crystal	theory	remark	ΔV_th [V]
SiO2/HfO2 (amorphous, oxide dipole layer with Ga/Ti = 50/50)	ML-DFT-r2SCAN	a learned potential made the glass; this method failed a lab check; the HfO2 is largely crystalline	0.05
a-SiO2/(Ge,Y)O_x/a-HfO2 (interlayer with Ge:Y = 50:50 and 3.6×10¹⁴ cations cm⁻²)	ML-DFT-r2SCAN	a learned potential made the glass; this method failed a lab check; the HfO2 is largely crystalline	-0.19
SiO2/HfO2 (amorphous, oxide dipole layer with In/Pr = 50/50)	ML-DFT-r2SCAN	a learned potential made the glass; this method failed a lab check; the HfO2 is largely crystalline	-0.41
a-SiO2/(Gd,Sc)O_x/a-HfO2 (interlayer with Gd:Sc = 50:50 and 3.6×10¹⁴ cations cm⁻²)	ML-DFT-r2SCAN	a learned potential made the glass; this method failed a lab check; the HfO2 is largely crystalline	-0.30
SiO2/HfO2 (amorphous, oxide dipole layer with B/Bi = 50/50)	ML-DFT-r2SCAN	a learned potential made the glass; this method failed a lab check; the HfO2 is largely crystalline	-0.60
SiO2/HfO2 (amorphous, oxide dipole layer with Ba/La = 75/25)	ML-DFT-r2SCAN	a learned potential made the glass; this method failed a lab check; the HfO2 is largely crystalline	-1.21
amorphous SiO2/HfO2 with an oxide layer of 75% Ge and 25% C	ML-DFT-r2SCAN	a learned potential made the glass; this method failed a lab check; the HfO2 is largely crystalline	-0.19
SiO2/HfO2 (amorphous, oxide dipole layer with Sr/Ag = 75/25)	ML-DFT-r2SCAN	a learned potential made the glass; this method failed a lab check; the HfO2 is largely crystalline	-1.25
SiO2/HfO2 (amorphous, oxide dipole layer with Ra/Sr = 50/50)	ML-DFT-r2SCAN	a learned potential made the glass; this method failed a lab check; the HfO2 is largely crystalline	-1.20
SiO2/HfO2 (amorphous, oxide dipole layer with Ra/Be = 75/25)	ML-DFT-r2SCAN	a learned potential made the glass; this method failed a lab check; the HfO2 is largely crystalline	-0.97
a-SiO2/(W,Zr)O_x/a-HfO2 (interlayer with W:Zr = 50:50 and 10.9×10¹⁴ cations cm⁻²)	ML-DFT-r2SCAN	a learned potential made the glass; this method failed a lab check; the HfO2 is largely crystalline	-0.15
amorphous SiO2/HfO2 with an oxide layer of 75% Ga and 25% Mo	ML-DFT-r2SCAN	a learned potential made the glass; this method failed a lab check; the HfO2 is largely crystalline	0.09